compound; space group; functional; refractive index at 589 nm (along c)
MnPtF6; R-3, rhombohedral; ML-r2SCAN+U shifted to the HSE06 gap; 1.97
LaGaSeO6; P-31c, trigonal; ML-r2SCAN shifted to the HSE06 gap; 1.92